Learned estimates of DFT results for real and hypothetical materials (not simulated directly)

ML-r2SCAN run on lutetium palladium antimonide (Lu3Pd8Sb4) in Fm-3m, #225 finished: enthalpy of formation = -0.82 eV per atom
ML-r2SCAN run on Y3Cu2Si2 in C2/m finished: enthalpy of formation = -0.59 eV per atom